glassy As₀.₁₆Sb₀.₁Se₀.₇₄
functional: ML-r²SCAN+D3
remark: a learned potential made the glass
formation energy: 0.0 eV/atom

Na3Sc10Cu2Hg2Au3O20 (P21)
functional: ML-r2SCAN meta-GGA
energy of formation: -2.7 eV/atom

rhombohedral CdIn₄Pt₄Po (R3m)
functional: ML-HSE06 hybrid DFT
predicted band gap: 0.0 eV

Cu(001) coating on TeO₂(101)
functional: ML-r²SCAN+rVV10
remark: this method failed a lab check
work of separation: 0.9 J/m²

AlN(0001)/PdCoO₂ interface
functional: ML-r²SCAN with HSE06 band edges
remark: this method failed a lab check
electron barrier: 3.6 eV

Ca2Hf5O12 (P-1)
functional: ML-r2SCAN meta-GGA
static permittivity: 18

cubic CsK₂As (Fm3̄m), (111)-oriented surface
functional: ML-r2SCAN meta-GGA
surface energy: 0.2 J/m2

monoclinic Y₂Se₂O₇ (C2/m)
functional: ML-r²SCAN+U+rVV10
bulk modulus: 74 GPa

Pm-3m Ti3AlN(100) on P31c Si3N4(10-10)
functional: ML-r²SCAN+rVV10
remark: this method failed a lab check
work of separation: 3.3 J/m²

largely disordered MgRu on amorphous HfO2
functional: ML-r2SCAN meta-GGA
remark: a learned potential made the glass; this method failed a lab check
effective work function: 3.7 eV

glassy Ga₀.₃₅Ge₀.₆₅
functional: ML-r²SCAN+rVV10
remark: a learned potential made the glass
density: 5.4 g/cm³

Ba2GeSb4O10 (Amm2), at 300 K
functional: ML-r²SCAN+rVV10
isotopically pure lattice thermal conductivity: 1.3 W/(m K)

junction between PbSn₀.₂₅Ti₀.₇₅O₃ and Ca₀.₅Pb₀.₅SnO₃, coherently strained to (001)-oriented K₀.₅Na₀.₅TaO₃
functional: an ML model of a dielectric-dependent hybrid + spin-orbit coupling
remark: this method failed a lab check
hole barrier from the first layer into the second: 0.2 eV

monoclinic Ba₂MgGa₂P₄ (C2/m), scandium-on-magnesium substitution, growth conditions giving the lowest defect formation energy
functional: ML-r²SCAN with HSE06 band edges
remark: further charges may be stable
formation energy with Fermi level in mid gap: 0.2 eV

Ni(111) coating on TaB(111)
functional: ML-r²SCAN+rVV10
remark: this method failed a lab check
work of separation: 4.8 J/m²

junction between β-Al₀.₂₅In₀.₂₅Ga₁.₅O₃ and β-(Al₀.₇₅In₀.₂₅)₂O₃, coherently strained to (010)-oriented β-Al₀.₅In₀.₂₅Ga₁.₂₅O₃
functional: an ML model of a dielectric-dependent hybrid + spin-orbit coupling
remark: this method failed a lab check
hole barrier from the first layer into the second: 0.3 eV